Machine-learning estimates for known or invented materials:

ML-r²SCAN run on Y4Ge3P (Cmmm, No. 65) finished: sound velocity vT (shear mode) = 3.07 km s⁻¹